Machine-learning estimates, not calculations

ML-r2SCAN+rVV10 gives cubic PrN(100) covered by cubic Rb2TeCl6(100) a work of separation W_sep of 0.29 J/m^2.
ML-r2SCAN+rVV10 predicts that CuPd(110) on top of fluorite-type SrF2(110) (remark: this method failed a lab check: a work of adhesion's change between two substrates) has a work of separation W_sep of 0.56 J/m^2.
ML-r2SCAN+rVV10 gives P63/mmc WSe2(0001) on C2/c CaGa4O7(20-1) a work of separation W_sep of 0.32 J/m^2.
ML-r2SCAN+rVV10 predicts that TiN(001) on top of Si-terminated caesium chloride-type RuSi(111) (remark: this method has passed no lab check, and failed one on pairs that react) has a work of separation W_sep of 1.79 J/m^2.